Surrogate-model predictions

Cmcm KCuO2(010) on I-42d CuInS2(101) was studied in ML-r²SCAN+rVV10, where its work of separation W_sep equals 0.24 J m-2.
Within ML-r²SCAN+rVV10, monoclinic Ir₄Si₅(001) grown on tetragonal CuAu(001) is found to have a work of separation W_sep of 3.74 J m-2.
Pbcn V2C(010) on P213 PtAl(110) was studied in ML-r²SCAN+rVV10, where its work of separation W_sep equals 3.85 J m-2.
cubic Co₂MnSi(111) grown on cubic Ni₃Ge(100) was studied in ML-r²SCAN+rVV10, where its work of separation W_sep equals 4.49 J m-2.
α-Ti₃AlC₂(0001) grown on C15 HfMo₂(100) was studied in ML-r²SCAN+rVV10, where its work of separation W_sep equals 4.18 J m-2.
orthorhombic Ni₂Ge(100) grown on hexagonal Tc(0001) was studied in ML-r²SCAN+rVV10, where its work of separation W_sep equals 3.71 J m-2.
monoclinic BaBiO₃(001) grown on hexagonal AlN(0001)B was studied in ML-r²SCAN+rVV10, where its work of separation W_sep equals 2.44 J m-2.
tetragonal Hf₃Ge₂(110) grown on hexagonal Zr(101̄0) was studied in ML-r²SCAN+rVV10, where its work of separation W_sep equals 3.74 J m-2.
bcc Ta(110) grown on tetragonal CdGeAs₂(110) was studied in ML-r²SCAN+rVV10 (remark: this method failed a lab check: work of separation), where its work of separation W_sep equals 2.98 J m-2.
orthorhombic BiTi₈O₇(010) grown on bcc Li(100) was studied in ML-r²SCAN+rVV10, where its work of separation W_sep equals 1.35 J m-2.
Within ML-r²SCAN+rVV10, bcc Nb(111) grown on hexagonal FeSn(101̄0) is found to have a work of separation W_sep of 3.18 J m-2.
hexagonal Pm(0001) grown on monoclinic NdCuS₂(001) was studied in ML-r²SCAN+rVV10 (remark: this method failed a lab check: work of separation), where its work of separation W_sep equals 2.16 J m-2.